Estimates, from a fitted model

Columns: ML-estimated mean atomic volume [Å³]; ML-estimated room-temperature thermal conductivity [W/(m K)]; ML-estimated melting point [K]; ML-estimated Young's modulus [GPa]; ML-estimated formation enthalpy [eV per atom]
Cs1 Lu1 Te3 Zn1: 35, 0.82, 1402, 33, -1.2
Ca1 Li1 O6 P1 Se2: 13.7, 1.39, 978, 71, -2.0
B6 Fe3 Lu2: 10.3, 14.6, 2011, 310, -0.58
Cu1 Ge4 N4 S4 Zn1: 16.5, 4.11, 1261, 100, -0.30
BaZnGeS4 (space group Pnn2): 25, 1.29, 1356, 51, -1.3
K$_{3}$Ce$_{0.01}$In$_{0.99}$F$_{6}$: 17.7, 2.02, 1325, 40, -3.0
Na1 O5 V1 W1: 11.9, 3.32, 1560, 130, -2.4
LiLa2Ga2Ni4: 17.6, 12.2, 1168, 73, -0.46
H18 N2 P4 S6 Sb22 V3 (space group P$\bar{1}$): 19.6, 1.29, 639, 35, -0.10
Li3 S4 Sb1: 21, 3.66, 979, 34, -1.0
Li1 O4 Rb1 Se1: 16.6, 1.38, 906, 35, -1.7
Ba1 La1 O4 Ti1: 14.6, 2.23, 2094, 160, -3.5
Li$_{0.11}$Ag$_{0.89}$AlSe$_{2}$: 24, 0.65, 1204, 47, -0.78
Br10 Mo3 O7 S2: 25, 1.19, 468, 19, -1.0
B2 Ge2 La3 N3: 16.7, 10.8, 1694, 150, -1.2
Bi4 Co3 F6 O6: 13.5, 1.59, 1276, 100, -1.8
Nb$_{0.1}$Cr$_{0.9}$As (space group Pnma): 15.6, 3.61, 1509, 170, -0.37
Nb2 O11 Pb1 Se2: 14.7, 1.44, 1167, 80, -1.8
In9 Ru8 Ti26: 17.0, 5.8, 1576, 160, -0.41
Ag1 La2 Nb1 O6: 14.3, 1.13, 1821, 120, -3.0
Pb3MgTa2O9: 13.4, 1.46, 1596, 150, -2.4
TiH5Si6P2O6: 14.9, 4.61, 798, 44, -1.6
CsErCdO3: 17.3, 1.64, 1630, 90, -2.5
TlBiSb2Se6: 28, 0.51, 853, 37, -0.28
Co1 La1 S3: 19.3, 1.73, 1460, 90, -1.5
Bi1 Hf2 Na1 O6: 13.2, 1.67, 1916, 180, -2.8
LuYO3: 14.0, 4.68, 2587, 200, -3.9
Cs1 F3 Mn1 O3 W1 (space group P2$_{1}$/c): 16.3, 1.19, 1069, 53, -2.6
Ca4 Hf1 N4: 16.7, 3.59, 1903, 120, -1.3
Br1 H6 Li1 O6 (space group Cmcm): 10.1, 0.93, 454, 32, -0.8
InH2C3Se: 15.3, 2.75, 576, 18, 0.18
O8 Rb3 V2 Y1: 17.6, 1.92, 1541, 63, -2.7